| compound | symmetry | case | method | surface energy γ [J/m^2] |
|---|---|---|---|---|
| rhombohedral Sc3Ni8Pd | R3m | (11-20) facet | ML-DFT (r2SCAN) | 2.16 |